Estimates for ideal, clean interfaces

surrogate r²SCAN+rVV10 gives the Pm-3m NbIr<sub>3</sub>(111)/Pm-3m TiIr<sub>3</sub>(111) interface an interfacial work of separation of 6.39 J/m2. surrogate r²SCAN+rVV10 predicts that the Fm-3m TaC(100)/P4/nmm AcOCl(001) interface (remark: this method failed a lab check: work of separation) has an interfacial work of separation of 0.41 J/m2. surrogate r²SCAN+rVV10 predicts that the P6<sub>3</sub>/mmc Co(10-11)/P6<sub>3</sub>mc MoN(10-11) interface has an interfacial work of separation of 3.52 J/m2. surrogate r²SCAN+rVV10 gives TiAl(101) bonded to Si-terminated W5Si3-type W<sub>5</sub>Si<sub>3</sub>(110) (remark: this method has passed no lab check, and failed one on pairs that react) an interfacial work of separation of 3.33 J/m2.